Estimates, from a fitted model

For each compound: ML-estimated fundamental band gap [eV]; ML-estimated thermal conductivity [W m⁻¹ K⁻¹]; ML-estimated thermal expansion coefficient [×10⁻⁶ K⁻¹]
SrCa2O3 | 6.29 9 13
InNi$_{3}$(TeBr$_{3}$)$_{2}$ | 1.53 0.9 20
Rb$_{2}$S$_{0.85}$O$_{0.15}$Cl$_{6}$ | 2.62 0.71 42
Er2MgGeSeS5 | 2.43 1.4 9
NaZn$_{3}$GaSe$_{5}$ | 2.60 2.0 11
La$_{4}$Sn(SeO)$_{4}$ | 1.27 1.5 13
Ba0.2Ni0.8F2 | 5.08 2.5 15
Na6S23C6 | 3.08 1.7 32
FeNaO$_{8}$S$_{2}$ | 2.55 3.6 14
Li$_{1.9}$Cu$_{0.1}$In$_{2}$SiS$_{6}$ | 3.33 2.1 10
CdGe$_{0.24}$P$_{3.76}$ (space group P2$_{1}$/c) | 1.25 2.3 7.6
La3EuAlS7 | 1.94 1.0 12
GeBi$_{2}$S$_{4}$ | 0.96 0.80 15
Mg0.1GeMn1.9S4 (space group Pnma) | 2.33 1.9 11
Te$_{4}$GeSi | 0.62 1.4 14
KPbCO3F | 4.37 1.0 21